Estimated by a model fitted to DFT

the tetragonal TaTe4(110)/orthorhombic Ag2SiO3(001) interface was studied in ML-r2SCAN+rVV10 (remark: this method failed a lab check: work of separation), where its work per unit area to separate the interface into two free surfaces equals 0.91 J m-2.